According to ML-r2SCAN+rVV10, ZnPrCsTe3 [Cmcm] (temperature: 300 K) has an isotopically pure lattice thermal conductivity of 0.89 W/m-K.
At the ML-HSE06 level, N on As's site in ZnAs2 [P43212] (remark: further charges may be stable) shows an ε(+/0) − Ev of 0.01 eV.
At the ML-r2SCAN level, CrZn3N4 [Pmn2_1] shows an ε(0) of 16.7.
At the ML-r2SCAN level, the (111) surface of CuRh4Sc5 [P4/mmm] shows a surface energy σ of 1.79 J/m².
According to ML-r2SCAN, ZrTi14Ge7Pb2O46 [R3] has a mh* of 6.1 m0.
At the ML-r2SCAN level, Mg13Ba6Sb13 [P-3] shows a K0 of 37.8 GPa.
At the ML-r2SCAN+rVV10 level, GaYNa2Cl6 [R3] shows a mh* of 2.87 m0.
According to ML-r2SCAN+rVV10 with HSE06 band edges, F-43m CdS(100) on Pm-3m SrTiO3(110), fit 3 has a hole barrier from CdS into SrTiO3 of 1.15 eV.
At the ML-r2SCAN level, the interface between α-FeSi2 and CdTe (001) shows an interfacial energy σ of 1.79 J/m².
According to ML-r2SCAN, glassy Si–Ta–O (26.9 at.% Si, 5.5 at.% Ta and 67.6 at.% O) (remark: a learned potential made the glass) has a ΔEf of -2.93 eV atom⁻¹.
According to an ML model of a dielectric-dependent hybrid + SOC, SrHfO3/LaLu0.75Y0.25O3 on SrSnO3(001) (remark: this method failed a lab check) has a hole barrier from SrHfO3 into LaLu0.75Y0.25O3 of -0.92 eV.
At the ML-r2SCAN level, the (31-1) surface of CaSnGeO5 [C2/c] (from the bulk band edges) shows an E_vac − E_VBM of 7.65 eV.
At the ML-HSE06 level, CoS2Cl [P2_1/c] shows an estimated VBM–CBM gap of 1.90 eV.
At the ML-r2SCAN+U level, VYLiO4 [R-3m] shows a shear modulus of 44.4 GPa.
At the ML-r2SCAN+U+rVV10 level, TiCrY2O6 [P2_1/c] (temperature: 300 K) shows an isotopically pure lattice thermal conductivity of 7.2 W/m-K.
At the ML-r2SCAN level, full-Heusler SnVCo2 shows a shear modulus of 82 GPa.